Values estimated by a neural network for known or invented materials (not calculations)

amorphous Zr56Te44 oxynitride with 35% N
functional: ML-r2SCAN+rVV10
remark: a learned potential made the glass
volumetric mass density: 5.52 g cm⁻³

amorphous La77Si23
functional: ML-r2SCAN
remark: a learned potential made the glass
volumetric mass density: 5.92 g cm⁻³

non-crystalline Sn–As–Te–Se (55 at.% Sn, 10 at.% As, 9 at.% Te and 26 at.% Se)
functional: ML-r2SCAN+rVV10
remark: a learned potential made the glass
volumetric mass density: 5.73 g cm⁻³

amorphous Si48Ba35Nb12Ga5 oxide
functional: ML-r2SCAN+rVV10
remark: a learned potential made the glass
volumetric mass density: 4.02 g cm⁻³

non-crystalline ZrCaTiOx (Zr:Ca:Ti = 41:31:28)
functional: ML-r2SCAN+rVV10
remark: a learned potential made the glass
volumetric mass density: 4.30 g cm⁻³

amorphous Hf91Y9 oxide
functional: ML-r2SCAN+rVV10
remark: a learned potential made the glass
volumetric mass density: 9.17 g cm⁻³

amorphous La49Al34Hf17 oxynitride with 40% N
functional: ML-r2SCAN+rVV10
remark: a learned potential made the glass
volumetric mass density: 6.04 g cm⁻³

amorphous Hf73Y11Ga10Si6 oxide
functional: ML-r2SCAN+rVV10
remark: a learned potential made the glass
volumetric mass density: 8.27 g cm⁻³

non-crystalline Hf–Se (13 at.% Hf and 87 at.% Se)
functional: ML-r2SCAN+rVV10
remark: a learned potential made the glass
volumetric mass density: 4.99 g cm⁻³

amorphous Nb50Ta33Zr17 oxide
functional: ML-r2SCAN+rVV10
remark: a learned potential made the glass
volumetric mass density: 5.51 g cm⁻³

amorphous Zr58Ge21In13Ag8 oxide
functional: ML-r2SCAN+rVV10
remark: a learned potential made the glass
volumetric mass density: 5.55 g cm⁻³

non-crystalline TaScOx (Ta:Sc = 67:33)
functional: ML-r2SCAN+rVV10
remark: a learned potential made the glass
volumetric mass density: 6.86 g cm⁻³